* Y2ScZr in P4mm: ML-DFT-r2SCAN lowest bare plasma energy over all polarisations 1.8 eV
* Sn2Se3 in R-3: ML-DFT-r2SCAN longitudinal wave velocity 2.8 km/s
* Rb3 Se6 Th1 Y2 in C2/m, No. 12: ML-r2SCAN+rVV10 total DOS at the Fermi energy calculated with SOC 0.40 per eV per atom
* Ba16 Bi32 Cu9 Ni3 in Pmmm, No. 47: ML-r2SCAN+rVV10 total DOS at the Fermi energy calculated with SOC 0.31 per eV per atom
* Ni4PdPt in P4/mmm: ML-DFT-r2SCAN absolute value of the spin polarization at EF 74 %
* Bi2 Ge1 Mn1 S6 in Pna21, No. 33: ML-DFT-r2SCAN ρ_calc 5.1 g/cm³
* La(111) on Al2O3(01−12) (corundum structure): ML-r2SCAN+rVV10 (remark: this method failed a lab check) effective work of adhesion min(W_sep, 2γ_metal) 1.6 J m⁻²
* HoAu3(PO2)4(PO3)16 in P-1: ML-HSE06+D3 (remark: 4f levels left out) estimated E_gap with SO coupling 3.2 eV